Rough figures, taken from calculations and perturbed at random

- monoclinic HfO2, Al_Hf-Sr_Hf complex: approximate HSE06 (remark: the host may rearrange around Al_Hf–Sr_Hf(-1)) -1/-3 thermodynamic level (from VBM) 2.47 eV